Estimates, from a fitted model

Columns: ML-estimated Debye temperature [K]; ML-estimated formation energy [eV atom⁻¹]
Nd₂Tm | 170 -0.06
Li2Ti2Sb2O | 250 -1.3
B₂SiTc₅ | 470 -0.41
CeYb₁₃ | 110 -0.04
Pd0.1Cd0.9 | 180 -0.13
Co₀.₀₃Eu₀.₉₇Ni₄B | 340 -0.34
Nd₀.₉₂Ho₀.₀₈Fe₀.₇₉Bi₁.₉₈ | 170 -0.53
BaCu₂PbSe₄ | 190 -0.79